* Al₂AsP [P-4m2], temperature: 300: ML-r2SCAN+rVV10 κ_L (avg., isotopically pure, 300 K, r2SCAN-BTE) 70 W/m·K
* monolayer PtTe2 on 1T-TaS2: ML-r2SCAN+rVV10 rigid work of separation 0.3 J/m²
* Ti₃ZrTh₃Hf₉N₄ [P1]: ML-r2SCAN (remark: without LO-TO splitting) highest Γ-point phonon frequency 550 cm⁻¹
* K₃SbTe₄ [I-43m], silver atom occupying an antimony lattice site: ML-HSE06 (remark: further charges may be stable) E(+/0) - E_VBM 0.2 eV
* GeO₂(10-10) [P3₁21] with a MgTe₂(100) [Pa-3] overlayer: ML-r2SCAN+rVV10 (remark: this method failed a lab check) W_sep 1.5 J/m²
* Zn₃Sr₂BaS₆ [P-1], absolute temperature 300 K: ML-r2SCAN phonon thermal conductivity of the isotopically pure crystal 1.3 W/m·K
* Li₂GeOS₂ [C2/m]: ML-r2SCAN+rVV10 ΔH_f -1.4 eV atom⁻¹
* AlTi₂HfB₈(11-22) surface [P6/mmm]: ML-RPBE ΔE_N (RPBE) -1.3 eV
* amorphous Si66Ti34 oxide: ML-r2SCAN (remark: a learned potential made the glass) estimated E_g including tail states 3.4 eV
* Cu₆NaTlS₄ [R-3m]: ML-r2SCAN r2SCAN-calculated ε_inf 7.7
* Ga₅Y₃O₁₂ [Ia-3d]: ML-PBEsol B_0 170 GPa
* Sn₂Rb₂Ge₂O₇ [P-3m1]: ML-r2SCAN, quasi-harmonic to first order r2SCAN-calculated average linear thermal expansivity at room temperature 12 ppm/K
* AuCu₂Al₅Ca₂(100) surface [P1]: ML-r2SCAN E_vac − E_F 3.9 eV
* Ca₁₆Ga₂Zr [R3m]: ML-r2SCAN elastic shear modulus 12 GPa
* BaₓCa₁₋ₓZrO₃ (x = 0.5)/KₓNa₁₋ₓNbO₃ (x = 0.5) heterostructure, coherently strained to (001)-oriented La₀.₅Bi₀.₅In₀.₅Y₀.₅O₃: an ML model of a dielectric-dependent hybrid + spin-orbit coupling (remark: this method failed a lab check) barrier height for electrons going from Ba₀.₅Ca₀.₅ZrO₃ to K₀.₅Na₀.₅NbO₃ -2.2 eV
* Li₂MoO₂F₄·H₂O [P2₁2₁2₁]: ML-r2SCAN+rVV10 B_0 32 GPa
* GaN(110) [F-43m]/KNbO₃(010) [Amm2] heterointerface: ML-r2SCAN+rVV10 with HSE06 band edges barrier height for holes going from GaN to KNbO₃ 1.9 eV
* non-crystalline 39SiO₂·31TiO₂·30HfO₂: ML-r2SCAN (remark: a learned potential made the glass) static dielectric constant 12
* Hg₃Mg₄GeBr₁₆ [Cmcm]: ML-HSE06 clamped-ion dielectric permittivity ε(∞) 3.9
* GaPt₂Pd₃I₂(110) surface [I-4m2]: ML-RPBE ΔE_H (RPBE) -0.1 eV
* MgF₂ [P2₁/c]: ML-HSE06 estimated VBM–CBM gap 9.3 eV
* Li₃NaS₂ [P2₁/m]: ML-r2SCAN hole eff. mass 1.3 m₀
* Ga₈Si₃Hg₃B₂As₁₆ [I-4]: ML-r2SCAN r2SCAN-calculated ε_inf 13
* CdSe/CdS₀.₁₈₇₅Se₀.₃₁₂₅Te₀.₅ heterostructure, coherently strained to (001)-oriented CdTe: ML-HSE06 + spin-orbit coupling (remark: this method failed a lab check) barrier height for holes going from CdSe to CdS₀.₁₈₇₅Se₀.₃₁₂₅Te₀.₅ -0.2 eV